Surrogate-model predictions

Task: estimate the ML-HSE06 result for Ag replacing an In atom next to Fe on the In site in InGaZnO4 in P2/m (an ordered alloy).
Answer: binding energy of the -1 complex 0.28 eV

Q: What does estimated HSE06 hybrid DFT give for a vacancy on the Ga sublattice next to interstitial vanadium in zinc-blende gallium(III) arsenide in F$\bar{4}$3m?
A: The binding energy (positive if they attract) (v_Ga(-1) + vanadium_i(+2) → v_Ga–vanadium_i(+1)) is 1.9 eV.

Task: estimate the ML-HSE06 result for the Fe_W-Li_i complex in tungstenite (WS2) in P63/mmc.
Answer: association energy for Fe_W(-2) + Li_i(+1) → Fe_W–Li_i(-1) 1.08 eV

Task: estimate the surrogate HSE06 result for an extra Cu atom between lattice sites in the first coordination shell of one Li atom in an interstitial position in 4H-SiC.
Answer: binding energy associated with Cu_i(-1) + Li_i(+1) → Cu_i–Li_i(0) 1.29 eV

Task: estimate the ML-predicted HSE06 result for one Sc atom in place of a host Ga atom immediately neighbouring Ge occupying one Ga site in β-Ga2O3 in C2/m.
Answer: neutral-state association energy 0.04 eV

Q: What does ML-predicted HSE06 give for one N atom in place of a host O atom and one C atom in place of a host La atom side by side in hexagonal La2O3?
A: The pair binding energy (C_La(-5) + N_O(-1) → C_La–N_O(-6)) is -0.25 eV.

Q: What does estimated HSE06 give for a C_B substitution beside As replacing a B atom in hexagonal BN?
A: The binding energy (attraction positive) for As_B(+2) + C_B(+1) → As_B–C_B(+3) is -1.97 eV.

Q: What does ML-HSE06 give for an Ag atom occupying an Y site next to Be at an Y site in bixbyite Y2O3?
A: The energy released by the reaction Ag_Y(-1) + Be_Y(-1) → Ag_Y–Be_Y(-2) is 0.36 eV.

Task: estimate the estimated HSE06 result for Lu on Hf's site next to a vacancy of Hf in polar orthorhombic HfO2.
Answer: binding energy evaluated at the conduction band's bottom -0.48 eV

Q: What does estimated HSE06 give for a missing Si atom beside Ag substituting for Ge in SiGe, ordered as zinc blende (the real alloy is random)?
A: The binding energy of the pair in charge state 0 is 1.93 eV.

Task: estimate the ML-HSE06 result for a nearest-neighbor pair of substitutional manganese on the aluminum sublattice and arsenic replacing a nitrogen atom in wurtzite AlN in P63mc.
Answer: fixed-charge binding energy for As_N(+1) + Mn_Al(+1) → As_N–Mn_Al(+2) 1.31 eV

Task: estimate the ML-HSE06 result for Sn occupying one Si site and substitutional Li on the Si site on neighbouring sites in orthorhombic Si2N2O.
Answer: complex binding energy with E_F at mid-gap 0.25 eV